Estimated by a model fitted to DFT

rutile GeO2 (P42/mnm), F at a site normally held by O adjacent to Fe occupying one Ge site; ML-predicted HSE06; stabilization energy of the pair in F_O(+1) + Fe_Ge(+1) → F_O–Fe_Ge(+2) -0.2 eV
3C-SiC, Be on Si's site next to Sb on C's site; estimated HSE06; pair binding energy (Be_Si(0) + Sb_C(+1) + h⁺ → Be_Si–Sb_C(+2)) 2.07 eV
monoclinic ZrO2, As_O-W_Zr pair; estimated HSE06; pair binding energy at total charge 0 1.06 eV
β-Ga2O3, W in place of one Ga atom beside Hf replacing a Ga atom; estimated HSE06; binding energy associated with Hf_Ga(+1) + W_Ga(0) → Hf_Ga–W_Ga(+1) 0.07 eV
ferroelectric orthorhombic HfO2, 1NN complex of the Co interstitial with the C interstitial; estimated HSE06; binding energy (positive if they attract) (C_i(-2) + Co_i(-1) → C_i–Co_i(-3)) 0.66 eV
w-AlN, N_i interstitial beside a Be_Al substitution; ML-estimated HSE06; association energy for Be_Al(0) + N_i(+1) → Be_Al–N_i(+1) 2.02 eV
zinc-blende GaAs, Ga interstitial beside substitutional Zr on the Ga sublattice; surrogate HSE06; energy gain upon Zr_Ga(+1) + Ga_i(+1) + e⁻ → Zr_Ga–Ga_i(+1) 0.24 eV
HfZrO4 (Pc), Ta replacing a Hf atom beside substitutional Be on the Hf sublattice, an ordered alloy; ML-predicted HSE06; fixed-charge binding energy (q = +2) 0.24 eV
low quartz (SiO2), As on O's site next to interstitial O; ML-predicted HSE06; fixed-charge binding energy (q = +2) 4.4 eV